A fitted model's guesses for known or invented materials (not first-principles results)

Task: estimate the ML model of a dielectric-dependent hybrid + spin-orbit coupling result for YInO3/SrZr0.75Ti0.25O3 on Ca0.5Pb0.5HfO3(001) (remark: this method failed a lab check).
Answer: E<sub>c</sub>(SrZr<sub>0.75</sub>Ti<sub>0.25</sub>O<sub>3</sub>) - E<sub>c</sub>(YInO<sub>3</sub>) -0.5 eV

Task: estimate the ML-r2SCAN+rVV10 with HSE06 band edges result for the hexagonal LaZn<sub>5</sub>(10-10)/hexagonal AlN(10-10) interface (remark: this method failed a lab check).
Answer: n-type barrier height 2.7 eV